Output of a DFT surrogate for materials that may not exist

ZnLaAlTaO5N (Imm2) by ML-DFT (r2SCAN) → volume per atom 11.5 Å³ per atom